# Surrogate-model predictions for materials that may not exist

[ML-HSE06 + SOC] Ge/InₓGa₁₋ₓP (x = 0.4375) heterostructure, coherently strained to (001)-oriented In₀.₁₂₅Al₀.₈₇₅As (remark: this method failed a lab check): hole barrier from the first layer into the second = 0.9 eV
[ML-HSE06 + SOC] In0.875Ga0.125As/In0.75Al0.25Sb on InP(001) (remark: this method failed a lab check): hole barrier from the first layer into the second = -0.9 eV